Predictions of a model fitted to DFT (not calculations)

When Fm-3m LiF(100) with a P2_13 RhSi(100) overlayer is calculated with ML-r2SCAN+rVV10 (remark: this method failed a lab check), the work of separation is 0.38 J m⁻².

We ran ML-r2SCAN+rVV10 on P4_2/mnm SnO2(110) with a Pnma LaYO3(110) overlayer, lattice match 2 (remark: this method failed a lab check) and found that its work of separation is 1.95 J m⁻².

We ran ML-r2SCAN+rVV10 on R-3m RbLaO2(10-14) with a P31c Ge3N4(10-10) overlayer (remark: this method failed a lab check) and found that its work of separation is 1.65 J m⁻².

When Fd-3m Si(110) with a Fd-3m SrPd2(111) overlayer, lattice match 2 is calculated with ML-r2SCAN+rVV10 (remark: this method failed a lab check), the work of separation is 2.32 J m⁻².

When C2/m CuAl(001) with a Pm-3m NbRh3(111) overlayer is calculated with ML-r2SCAN+rVV10 (remark: this method failed a lab check), the work of separation is 4.26 J m⁻².

When F-43m InSb(110) with a Cmcm Al2TiO5(010) overlayer is calculated with ML-r2SCAN+rVV10 (remark: this method failed a lab check), the work of separation is 0.38 J m⁻².

We ran ML-r2SCAN+rVV10 on Pm-3m TmIn3(100) on Imm2 Cu2SnTe3(010) (remark: this method failed a lab check) and found that its work of separation is 1.21 J m⁻².

We ran ML-r2SCAN+rVV10 on Fd-3m Si(111) with a P6_3mc PbI2(0001) overlayer (remark: this method failed a lab check) and found that its work of separation is 0.51 J m⁻².

We ran ML-r2SCAN+rVV10 on I4/mmm TiAl3(112) with a P6_3/mmc Ti3Al(0001) overlayer (remark: this method failed a lab check) and found that its work of separation is 4.00 J m⁻².

We ran ML-r2SCAN+rVV10 on Pm-3m ScF3(110) on I4/mmm Ca2ZnN2(001) (remark: this method failed a lab check) and found that its work of separation is 0.79 J m⁻².

We ran ML-r2SCAN+rVV10 on R3m Sb2TeSe2(0001) on P63mc ZnO(10-10) (remark: this method failed a lab check) and found that its work of separation is 0.49 J m⁻².

We ran ML-r2SCAN+rVV10 on Fm-3m RbF(100) with a P4/mmm TiAlN2(001) [rock salt (100)] overlayer (remark: this method failed a lab check) and found that its work of separation is 0.72 J m⁻².

We ran ML-r2SCAN+rVV10 on Fm-3m RbF(100) on R3m BaTiO3(11-20) (remark: this method failed a lab check) and found that its work of separation is 0.51 J m⁻².

When F-43m BeS(110) with a P-3c1 Mg4Ta2O9(0001) overlayer is calculated with ML-r2SCAN+rVV10 (remark: this method failed a lab check), the work of separation is 0.39 J m⁻².

We ran ML-r2SCAN+rVV10 on Fm-3m CoSi2(110) with a Fm-3m Na2Se(110) overlayer (remark: this method failed a lab check) and found that its work of separation is 1.00 J m⁻².

We ran ML-r2SCAN+rVV10 on Pnma Cr3C(001) with a P6_3/mmc Dy(0001) overlayer (remark: this method failed a lab check) and found that its work of separation is 3.95 J m⁻².

We ran ML-r2SCAN+rVV10 on I-42d ZnSiAs2(100) with a R-3m RbDyO2(10-14) overlayer (remark: this method failed a lab check) and found that its work of separation is 0.65 J m⁻².

When Fm-3m NaCl(100) with a Fm-3m Co2MnSi(111) overlayer is calculated with ML-r2SCAN+rVV10 (remark: this method failed a lab check), the work of separation is 0.65 J m⁻².

When P6_3/mmc WSe2(0001) with a P2_1/m MoTe2(001) overlayer is calculated with ML-r2SCAN+rVV10 (remark: this method failed a lab check), the work of separation is 0.32 J m⁻².

When I4_1/a NbO2(101) with a P6_3/mmc Ru(10-11) overlayer is calculated with ML-r2SCAN+rVV10 (remark: this method failed a lab check), the work of separation is 2.48 J m⁻².

When Pna2_1 CdP2(010) with a Fm-3m NiO(100) overlayer is calculated with ML-r2SCAN+rVV10 (remark: this method failed a lab check), the work of separation is 0.82 J m⁻².

When I-42d ZnSnAs2(100) with a P4_2/mnm MoO2(100) overlayer is calculated with ML-r2SCAN+rVV10 (remark: this method failed a lab check), the work of separation is 0.61 J m⁻².

We ran ML-r2SCAN+rVV10 on Pnma NiSi(111) with a Fm-3m Pt(100) overlayer (remark: this method failed a lab check) and found that its work of separation is 4.83 J m⁻².

We ran ML-r2SCAN+rVV10 on Pnnm Ti2Se(010) with a Fm-3m RbCl(100) overlayer (remark: this method failed a lab check) and found that its work of separation is 0.59 J m⁻².